MgCoCuSnSe3 (P21), (100) surface by ML-r²SCAN => ionization potential 5.04 eV
KGdPo2 (R-3m), (0001) surface by ML-r2SCAN+rVV10 => ionization potential 2.08 eV
tetragonal Gd₂Bi₄O₈S(001) (I4/mmm) by ML-r2SCAN+rVV10 => ionization potential 5.29 eV
orthorhombic CP₂O₅(001) (Pbcn) by ML-r²SCAN => ionization potential 8.17 eV